Predictions of a model fitted to DFT for real and hypothetical materials:

ML-r2SCAN+rVV10 run on Ba4MnAs2P2 in Pmmm finished: modulus of elasticity in shear = 20.7 GPa
ML-r2SCAN run on V2IrSi2 in P4/mbm finished: Drude plasma frequency = 1.77 eV
ML-r2SCAN+rVV10 run on SPd12Ge4Te8 in P-6m2 finished: predicted E_g = 0.00 eV
ML-r2SCAN+rVV10 run on CaAlGeH in P3m1, (11-20) surface plane finished: valence band maximum below the vacuum level = 4.28 eV